Surrogate-model predictions

{"formula": "ordered Hf0.5Zr0.5O2", "sg": "Pc, monoclinic", "case": "complex formed by an Al substitutional on Hf and a Sb substitutional on Hf, an ordered alloy", "xc": "surrogate HSE06", "pairing energy (positive = bound) for neutral defects [eV]": 3.58}
{"formula": "monoclinic zirconia", "sg": "P21/c, monoclinic", "case": "complex formed by a Li substitutional on Zr and a P substitutional on O", "xc": "ML-estimated HSE06", "remark": "shallow levels aren't counted", "trap depth E_c − E_t (2+/0) [eV]": 2.41}
{"formula": "α-gallium nitride", "case": "complex formed by a C substitutional on N and interstitial N", "xc": "ML-HSE06", "remark": "shallow levels aren't counted", "trap depth E_c − E_t (4+/3+) [eV]": 2.87}
{"formula": "corundum (alumina)", "case": "complex formed by a Sb substitutional on Al and an Al-site vacancy", "xc": "surrogate HSE06", "pairing energy (positive = bound) for neutral defects [eV]": 8.47}